At the ML-r2SCAN with HSE06 band edges level, N on O's site in WO3 in Pbcn (in the growth that favours it most) (remark: further charges may be stable) shows a defect formation energy at mid-gap of 3.03 eV. According to ML-r2SCAN with HSE06 band edges, a Mg_O center in Tm3B5O12 in Pmna (growth conditions giving the lowest defect formation energy) (remark: further charges may be stable) has a defect formation energy at mid-gap of 4.39 eV. According to ML-r2SCAN with HSE06 band edges, a C_O center in Ca4P6O19 in P-1 (growth conditions giving the lowest defect formation energy) (remark: further charges may be stable) has a defect formation energy at mid-gap of 3.11 eV. According to ML-r2SCAN+rVV10 with HSE06 band edges, interstitial H in MgGeSb2 in I-42d (in the growth that favours it most) (remark: further charges may be stable) has a defect formation energy at mid-gap of 1.62 eV. At the ML-r2SCAN with HSE06 band edges level, a V_K center in ordered KSn0.5Si1.5As3 in C2/c (growth conditions giving the lowest defect formation energy) (remark: further charges may be stable) shows a defect formation energy at mid-gap of 0.28 eV. According to ML-r2SCAN with HSE06 band edges, a Si_Mg center in magnesium silicon nitride in Pna2_1 (growth conditions giving the lowest defect formation energy) (remark: further charges may be stable) has a defect formation energy at mid-gap of 1.91 eV. According to ML-r2SCAN+rVV10 with HSE06 band edges, a Sc_Ca center in calcium lanthanum silver telluride CaLaAgTe3 in P2_1/m (growth conditions giving the lowest defect formation energy) (remark: further charges may be stable) has a defect formation energy at mid-gap of 0.47 eV. According to an ML model of the study of a defect (r2SCAN, against HSE06's band edges, with one trapped carrier's self-interaction removed), a Cu_i center in barium tetratitanate in Pmmn (remark: further charges may be stable) has an E_form (mid-gap Fermi level, growth conditions favoring the defect) of 0.16 eV. According to ML-r2SCAN with HSE06 band edges, a Ni_Mg center in wurtzite-derived Mg2PN3 (growth conditions giving the lowest defect formation energy) (remark: further charges may be stable) has a defect formation energy at mid-gap of 1.61 eV. According to ML-r2SCAN+rVV10 with HSE06 band edges, an Au_Ca center in calcium gold sulfide CaAu2S2 in I4_1/amd (growth conditions giving the lowest defect formation energy) (remark: further charges may be stable) has a defect formation energy at mid-gap of 0.60 eV. According to an ML model of the study of a defect (r2SCAN, against HSE06's band edges), interstitial Co in ScPO4 in I41/amd (remark: further charges may be stable) has an E_form (mid-gap Fermi level, growth conditions favoring the defect) of 3.16 eV. According to an ML model of the study of a defect (r2SCAN, against HSE06's band edges, with one trapped carrier's self-interaction removed), a Ca_In center in In2ZnGeN4 in I-42m (remark: further charges may be stable) has an E_form (mid-gap Fermi level, growth conditions favoring the defect) of 2.60 eV. According to ML-r2SCAN with HSE06 band edges, a Tb-for-Pb substitution in Pb₃ZrTi₂O₉ in Pmm2 (in the growth limit that most favours this defect) (remark: further charges may be stable) has a defect formation energy at mid-gap of 0.08 eV. At the ML model of the study of a defect (r2SCAN, against HSE06's band edges, with one trapped carrier's self-interaction removed) level, Ir on Zn's site in MgZnSi2As4 in I-4 (remark: further charges may be stable) shows an E_form (mid-gap Fermi level, growth conditions favoring the defect) of 2.56 eV. According to ML-r2SCAN+rVV10 with HSE06 band edges, a Eu-for-As substitution in As₂Se₂S in C2/m (in the growth limit that most favours this defect) (remark: further charges may be stable) has a defect formation energy at mid-gap of 0.67 eV. According to an ML model of the study of a defect (r2SCAN+rVV10, against HSE06's band edges, with one trapped carrier's self-interaction removed), a S_Cl center in SnPbKRbBr2Cl4 in P2_1/m (remark: further charges may be stable) has an E_form (mid-gap Fermi level, growth conditions favoring the defect) of 0.20 eV.